A fitted model's guesses (not calculations)

Calculations on Bi2In3S9Tl (P21/m) (temperature: 300 K) with ML-r2SCAN meta-GGA yield an isotopically pure lattice thermal conductivity of 0.79 W/(m K).
With ML-r2SCAN meta-GGA, we obtain for Ga2MgP4Si (I-42m) a mean lattice thermal conductivity with one isotope of each element at 300 K by the Boltzmann equation in r2SCAN of 32.2 W/(m K).